BiTe2Pt2's ML-estimated elastic constant C44 is 8.3 GPa. LaSi2Sn4Rh's ML-estimated θ_D is 250 K. K2MgTiO4's ML-estimated relative permittivity is 7.0. Cd3Bi6O10I's ML-estimated bandgap is 2.52 eV. ZnZrN2's ML-estimated bandgap is 2.70 eV. Cu0.01Bi2Te2.13Se0.87 [R-3m]'s ML-estimated lattice part of the thermal conductivity is 1.89 W/(m K). HoPO's ML-estimated bandgap is 0.93 eV. Ca3As2's ML-estimated enthalpy of formation is -1.36 eV/atom. Te0.12PbSe0.88's ML-estimated bandgap is 0.29 eV. Ca2TiO4's ML-estimated total thermal conductivity is 0.0308 W/(cm K). Si2P2O's ML-estimated refractive index is 2.66. Cs0.85K0.15TbZnSe3's ML-estimated bandgap is 2.61 eV.